Estimates, from a fitted model

ML-estimated Debye θ [K]:
VTe$_{5}$Pd is 160
Rh$_{0.432}$Pt$_{0.648}$Ge is 294
La$_{2}$Ga$_{8}$Co is 316
Sr$_{3}$Dy$_{2}$P$_{4}$S$_{16}$ is 263
V$_{0.57}$Ta$_{0.43}$ [Im$\bar{3}$m] is 280
LaPdSb is 225
CdB$_{3}$N is 519
Dy$_{3}$P$_{2}$ is 276